Task: estimate the ML-r2SCAN result for a GaNi/amorphous HfO2 gate stack (remark: a learned potential made the glass).
Answer: W_sep (unrelaxed) 1.0 J m⁻²

Task: estimate the ML-r2SCAN+rVV10 with HSE06 band edges result for Bi(0001) on GaPO4(01−12).
Answer: electron Schottky barrier 2.2 eV

Task: estimate the ML-r2SCAN+rVV10 result for CaLa2As3 (P-3m1).
Answer: bulk modulus B_0 59 GPa

Q: What does ML-r2SCAN give for CaAg11Al (C2/m)?
A: The electron-phonon resistivity at 300 K is 9 μΩ·cm.

Q: What does ML-r2SCAN give for BaSrLiGaF10 (P-1)?
A: The bulk modulus B_0 is 47 GPa.

Q: What does an ML model of a dielectric-dependent hybrid+SOC give for the KNbO3–AgNbO3 heterointerface, strained to LaAl0.5Y0.5O3 (001) (remark: this method failed a lab check)?
A: The barrier height for holes going from KNbO3 to AgNbO3 is -0.6 eV.

Task: estimate the ML-r2SCAN with HSE06 band edges result for v_O in gadolinium tungstate (Gd2W3O12) (P213) (under the most favorable growth conditions for the defect) (remark: further charges may be stable).
Answer: defect formation energy at mid-gap 1.6 eV

Q: What does ML-r2SCAN give for Lu2Pd2Pb (P4/mbm)?
A: The bulk modulus B_0 is 98 GPa.

Task: estimate the ML-r2SCAN result for In3Cu3NiAg6Sn4 (C2/c).
Answer: shear modulus μ 28 GPa

Q: What does ML-r2SCAN+rVV10 give for amorphous Sb64In7S29 (remark: a learned potential made the glass)?
A: The energy of formation ΔE_f is -0.1 eV per atom.

Q: What does ML-r2SCAN with HSE06 band edges give for the ScNi/3C-SiC(001) interface (remark: this method failed a lab check)?
A: The electron Schottky barrier is 0.4 eV.

Task: estimate the ML-r2SCAN result for Pa12Zn2Se3O43 (Pm).
Answer: effective mass of a hole (m*_h) 4 m₀

Task: estimate the ML-HSE06 result for Cu3Zn3Te2O12 (Cmc21).
Answer: high-frequency relative permittivity 4.2

Task: estimate the ML-r2SCAN+rVV10 result for Co(0001) on V2C(111) (remark: this method failed a lab check).
Answer: work of interfacial separation per unit area 3.9 J m⁻²

Q: What does ML-r2SCAN give for the (0001) surface of Sc2FeN3 (P-3m1)?
A: The γ_surf is 2.0 J m⁻².

Q: What does ML-r2SCAN give for amorphous Sr25S75 (remark: a learned potential made the glass)?
A: The ε(0) is 11.